Surrogate-model predictions

[ML-r2SCAN+rVV10] Al(111) on ZrC(001) (rock salt structure) (remark: this method has passed no lab check, and failed one on pairs that react): interfacial work of separation = 2.18 J/m²
[ML-r2SCAN+rVV10] NiAl (110)/molybdenum disilicide-structured MoSi2 (110) interface (remark: this method has passed no lab check, and failed one on pairs that react): interfacial work of separation = 3.36 J/m²
[ML-r2SCAN+rVV10] Ti6O (10-10) covered by PtIn2 (110): interfacial work of separation = 3.2 J/m²
[ML-r2SCAN+rVV10] Pnma IrGe(001) on I41/amd Sn(110): interfacial work of separation = 1.84 J/m²